ML-r2SCAN+rVV10 gives Os(0001) bonded to RuO₂(101) (remark: this method failed a lab check) an interface separation energy of 2.97 J m⁻².
ML-r²SCAN predicts that PtS2 in Fd-3m (temperature: 300) has an isotropic average of the lattice thermal conductivity tensor at 300 K without isotopic disorder (phonon Boltzmann equation, r2SCAN meta-GGA) of 44 W/(m K).
ML-HSE06 predicts that Sm on Zn's site in Zn2SnSe4 in I-4 (remark: further charges may be stable; 4f levels left out) has a (+/0) defect level above the top of the valence band of 1.69 eV.
ML-r2SCAN+D3 predicts that a-Ge₈As₁₅Te₅₂Se₂₅ (at.%) (remark: a learned potential made the glass) has a form. energy of 0.05 eV atom⁻¹.
ML-r²SCAN gives a-N₃₂C₃₀B₂₀Si₁₈ (2.329 g/cc) (remark: a learned potential made the glass) a static k value of 8.4.
ML-DD-RSH-CAM predicts that Nd on Ca's site in Ca2AgBiS4 in Fmm2 (remark: further charges may be stable; 4f levels left out) has a (+/0) defect level above the top of the valence band of 1.40 eV.
ML-r²SCAN predicts that Ga₂PdIn in Fm3̄m, #225 (remark: without LO-TO splitting) has a highest Γ-point phonon frequency of 175 cm^-1.
ML-r2SCAN+rVV10 predicts that Ca2PbGeTe4 in Cm has an electron effective mass m* of 0.248 m_e.
ML-r2SCAN+U gives SrCa₃Mn₄O₁₂ in Pm, #6 an effective hole mass of 2.61 m_e.
ML-r²SCAN gives a BaY gate electrode on ZrO₂ (remark: a learned potential made the glass) a rigid work of separation of 3.31 J m⁻².
ML-r²SCAN gives LaFeNiAs₂ in I4̄m2, #119 (remark: without LO-TO splitting) a highest Γ-point phonon frequency of 260 cm^-1.
ML-r2SCAN+rVV10 with HSE06 band edges gives Fd-3m YIr2(100) on R-3m B6O(01-12) (remark: this method failed a lab check) an n-type barrier height of 1.29 eV.
ML-HSE06+D3 gives AuSiO₂ in R3̄m, #166 a predicted electronic band gap of 0.26 eV.
ML-r2SCAN+rVV10 predicts that SrPtN in P6₃/mmc, #194 has an ωp of 5.42 eV.
ML-r²SCAN predicts that Ba₄Ir₂Sr₉ in P3̄m1, #164 has a bulk modulus B of 12.9 GPa.
ML-r2SCAN+rVV10 predicts that Ba₇₀In₂₀As₁₀ amorphous alloy (remark: a learned potential made the glass) has a ρ of 4.84 g cm⁻³.